Output of a DFT surrogate for possibly hypothetical materials (not calculations)

According to ML-r2SCAN+rVV10, a neutral Y monovacancy (VY) in YFeS3 (space group R3m, rhombohedral) (in the yttrium-rich limit) has a defect formation energy of 7.7 eV.

At the ML-r2SCAN+rVV10 level, non-crystalline La23.8Pb20.3O55.9 (remark: a learned potential made the glass) shows a density ρ of 7.1 g/cm3.